Machine-learning estimates for known or invented materials.

Compound; Symmetry; Case; Method; Remark; Result
LiTl(IO3)4; P-1; -; ML-r2SCAN+rVV10; -; bulk modulus 36 GPa
a-Te0.51Se0.43As0.06; -; -; ML-r2SCAN+rVV10; a learned potential made the glass; formation energy 0.1 eV/atom
cubic Sc4C3(100)/monoclinic Al2O3(100); -; -; ML-r2SCAN+rVV10; this method failed a lab check; work of separation 1.2 J/m²
film of Ni(111) on anti-anatase-type Mo2N(100); -; -; ML-r2SCAN+rVV10; this method failed a lab check; work of separation 3.9 J/m²
cubic LaPd3(110)/rhombohedral ScCl3(0001); -; -; ML-r2SCAN+rVV10; this method failed a lab check; work of separation 0.6 J/m²
a-Si0.46Y0.35Al0.19Ox; -; -; ML-DFT (r2SCAN); a learned potential made the glass; estimated gap with tail states 4.6 eV
Al host with Cl solute at T = 600 K; -; -; ML-DFT (r2SCAN); -; free energy of segregation to grain boundaries -1.4 eV
Zn6CrS4O5; I-4m2; -; ML-DFT (r2SCAN); -; mean lattice thermal conductivity with one isotope of each element at 300 K by the Boltzmann equation in r2SCAN 10 W/(m K)
Pbam Bi2Al4O9(010) on Pnnm InS(010); -; -; ML-r2SCAN+rVV10; this method failed a lab check; work of separation 0.4 J/m²
Rb2SrP4O12; I-4; -; ML-DFT (r2SCAN); -; formation energy -2.6 eV/atom
Ra2RuF8; C2/m; (010) surface; ML-DFT (r2SCAN); -; surface energy 0.3 J/m2
TiPtGe; F-43m; N-for-Ge substitution; ML-hybrid DFT (HSE06); further charges may be stable; transition level above valence band (+1/0) 0.2 eV
SrCo3(SiO3)4; Aem2; for T = 300 K; ML-r2SCAN+U; -; isotopically pure lattice thermal conductivity 4 W/(m K)
hexagonal AuSn(10-11)/hexagonal WC(10-10); -; -; ML-r2SCAN+rVV10; this method failed a lab check; work of separation 2.3 J/m²
Rb3Ag2BiSe4; P21/c; temperature: 300; ML-r2SCAN+rVV10; -; mean lattice thermal conductivity with one isotope of each element at 300 K by the Boltzmann equation in r2SCAN 0.4 W/(m K)
a-Lu0.48Hf0.41Al0.11Ox; -; -; ML-r2SCAN+rVV10; a learned potential made the glass; density 8.8 g/cm³
interface between W3Mo and a-SiO2; -; -; ML-DFT (r2SCAN); "a learned potential made the glass; this method failed a lab check"; effective work function 4.1 eV
interface between Pt3Sc and a-Al2O3; -; -; ML-DFT (r2SCAN); a learned potential made the glass; unrelaxed work of separation 2.0 J/m²
a-Se0.39Te0.3As0.18Ge0.13; -; -; ML-r2SCAN+rVV10; a learned potential made the glass; formation energy 0.0 eV/atom
Mg2CrFe; Pbam; -; ML-DFT (r2SCAN); -; estimated band gap 0.0 eV
Bi2O2S; P-3m1; S vacancy defect; ML-hybrid DFT (HSE06); further charges may be stable; transition level above valence band (+1/0) 1.7 eV
a-Ta0.5Ga0.21In0.19Zr0.1Ox; -; -; ML-r2SCAN+rVV10; a learned potential made the glass; formation energy -2.7 eV/atom
a-Se0.54Sb0.37Ge0.09; -; -; ML-r2SCAN+rVV10; a learned potential made the glass; formation energy -0.1 eV/atom
LaCrO3; Pnma; (102) surface, from the bulk band edges; ML-DFT (r2SCAN); -; ionization energy 4.9 eV